crystal, symmetry, functional, inverse volume compressibility [GPa]
Ni6AgSb, P-6m2, ML-r2SCAN meta-GGA, 177
Tl10Fe3Sn2Pd38, Pnma, ML-r2SCAN meta-GGA, 149
Na5TlO4, Pbca, ML-r2SCAN meta-GGA, 50
Sc12AgIn3, P4/mmm, ML-r2SCAN meta-GGA, 65
Li4ZnSn2Se7, Cc, ML-r2SCAN+rVV10, 33
C10H24Mo2O14, P-1, ML-r2SCAN+rVV10, 16
HgCrTeF2, Pmm2, ML-r2SCAN meta-GGA, 31
IrRh6Zn, C2/m, ML-r2SCAN meta-GGA, 270
Ba6Cu2Al, Immm, ML-r2SCAN meta-GGA, 15
BaSnTeO6, P-31c, ML-r2SCAN meta-GGA, 86
Ba2VSe4, Pnma, ML-r2SCAN+rVV10, 36
La6MgCdO11, P-3m1, ML-r2SCAN meta-GGA, 117